Surrogate-model predictions

Compound & Theory & Remark & Result \\
\hline
cubic potassium(110) on top of orthorhombic SrSn(010) & ML-r²SCAN+rVV10 & - & work of interfacial separation 0.3 J m-2 \\
cubic silver(111) on top of rhombohedral RbLaSe2(10-14) & ML-r²SCAN+rVV10 & this method failed a lab check: work of separation & work of interfacial separation 0.6 J m-2 \\
cubic sodium(111) on top of cubic palladium(111) & ML-r²SCAN+rVV10 & - & work of interfacial separation 2 J m-2 \\
tantalum hemicarbide (01−12)/indium(101) interface & ML-r²SCAN+rVV10 & this method has passed no lab check, and failed one on pairs that react & work of separation (WoS) 2.8 J m-2 \\
cubic Nb3Te(111) on top of cubic Nb3Au(111) & ML-r²SCAN+rVV10 & - & work of interfacial separation 4.6 J m-2 \\
cubic cadmium sulfide (100) on top of orthorhombic calcium chloride (010) & ML-r²SCAN+rVV10 & - & work of interfacial separation 0.5 J m-2 \\
P63/mmc ZrNi3(0001) on Cmcm SrSn(010) & ML-r²SCAN+rVV10 & - & work of interfacial separation 1.8 J m-2 \\
cubic MgPd(100) on top of orthorhombic LiC(011) & ML-r²SCAN+rVV10 & this method failed a lab check: work of separation & work of interfacial separation 1.7 J m-2 \\
tetragonal copper aluminum diselenide (110) on top of hexagonal lead iodide (0001) & ML-r²SCAN+rVV10 & - & work of interfacial separation 0.2 J m-2 \\
Fd-3m LiZn(111) on P21/c Ba2Bi2O5(10-1) & ML-r²SCAN+rVV10 & this method failed a lab check: work of separation & work of interfacial separation 1.1 J m-2 \\
hexagonal ruthenium(0001) on top of orthorhombic InGaN2(010) [wurtzite (10-10)] & ML-r²SCAN+rVV10 & this method failed a lab check: work of separation & work of interfacial separation 2.6 J m-2 \\
I4/mcm Ta5Si3(110) on I4/mmm Pt2Si(101) & ML-r²SCAN+rVV10 & - & work of interfacial separation 4.2 J m-2 \\